Values estimated by a neural network

ML-r2SCAN with HSE06 band edges gives La on Ba's site in Ba2TaN3 (Cmce) (remark: further charges may be stable) a charge-state transition level (+/0) referenced to the VBM of 2.8 eV.